Machine-learning estimates, not calculations

When Bi diffusing interstitially in hexagonal boron nitride in #194 (q=+1) is calculated with ML-r2SCAN meta-GGA, the migration barrier is 0.34 eV.
We ran ML-estimated r2SCAN meta-GGA on migration of the In$_{Ta}$–V$_{Ta}$ pair in bcc tantalum in #229 and found that its migration barrier is 0.97 eV.
We ran estimated r2SCAN meta-GGA on Au diffusing interstitially in diamond-cubic silicon in #227 (q=-1) and found that its migration barrier is 0.59 eV.
We ran surrogate r2SCAN meta-GGA on N diffusing interstitially in zincblende cadmium telluride in #216 (q=+1) and found that its migration barrier is 0.86 eV.
We ran surrogate HSE06 hybrid DFT on Pt diffusing interstitially in rutile tin dioxide in #136 (q=0) and found that its migration barrier is 0.82 eV.
When Pt migration by the interstitial mechanism in C in Fd-3m (diamond-cubic, charge +1) is calculated with ML-estimated HSE06 hybrid DFT, the migration barrier is 2.92 eV.
When Si migration by the interstitial mechanism in Al2O3 in R-3c (corundum, charge +2) is calculated with ML-estimated HSE06 hybrid DFT, the migration barrier is 2.58 eV.
When migration of the Cd$_{C}$–V$_{C}$ pair in 4H-silicon carbide in #186 (q=+2) is calculated with ML-HSE06 hybrid DFT, the migration barrier is 4.54 eV.
We ran ML-r2SCAN meta-GGA on migration of the I$_{Te}$–V$_{Te}$ pair in zincblende zinc telluride in #216 (q=+3) and found that its migration barrier is 1.54 eV.
When La diffusing interstitially in tetragonal zirconia in #137 (q=+3) is calculated with ML-predicted r2SCAN meta-GGA, the migration barrier is 2.31 eV.
When Lu diffusing interstitially in ordered crystalline IGZO in #10 (q=+3) is calculated with ML-HSE06 hybrid DFT, the migration barrier is 1.54 eV.
When migration of the Bi$_{Ti}$–V$_{Ti}$ pair in rocksalt titanium nitride in #225 is calculated with ML-estimated r2SCAN meta-GGA, the migration barrier is 4 eV.
When Sc diffusing interstitially in zincblende zinc sulfide in #216 (q=+1) is calculated with estimated r2SCAN meta-GGA, the migration barrier is 1.12 eV.
When Be migration by the interstitial mechanism in AlAs in F-43m (zinc-blende, charge +2) is calculated with estimated r2SCAN meta-GGA, the migration barrier is 0.56 eV.
When vanadium diffusing interstitially in β-gallium oxide in #12 (q=+2) is calculated with estimated r2SCAN meta-GGA, the migration barrier is 0.82 eV.
We ran estimated HSE06 hybrid DFT on Re migration by the vacancy mechanism in GaSb in F-43m (zinc-blende, on Ga's site, paired with a vacancy of Ga, charge -1) and found that its migration barrier is 1.96 eV.
We ran estimated r2SCAN meta-GGA on Au migration by the interstitial mechanism in HfO2 in P21/c (monoclinic, charge +2) and found that its migration barrier is 3.23 eV.
When Ca migration by the vacancy mechanism in GaP in F-43m (zinc-blende, on Ga's site, paired with a vacancy of Ga, charge -4) is calculated with estimated r2SCAN meta-GGA, the migration barrier is 2.21 eV.
We ran surrogate HSE06 hybrid DFT on Co migration by the interstitial mechanism in ZnO in P63mc (wurtzite, charge +3) and found that its migration barrier is 1.19 eV.
When Zr diffusing interstitially in tetragonal tin monoxide in #129 (q=+4) is calculated with surrogate r2SCAN meta-GGA, the migration barrier is 1.29 eV.
When Sb diffusing interstitially in α-quartz silica in #154 (q=+5) is calculated with ML-predicted HSE06 hybrid DFT, the migration barrier is 1.58 eV.
When vanadium diffusing interstitially in rhombohedral yttrium oxyfluoride in #166 (q=+1) is calculated with surrogate HSE06 hybrid DFT, the migration barrier is 1.99 eV.
When As diffusing interstitially in rocksalt magnesium oxide in #225 (q=+1) is calculated with ML-estimated r2SCAN meta-GGA, the migration barrier is 1 eV.
We ran surrogate r2SCAN meta-GGA on migration of the Ni$_{Ca}$–V$_{Ca}$ pair in fluorite-type calcium fluoride in #225 (q=0) and found that its migration barrier is 2.36 eV.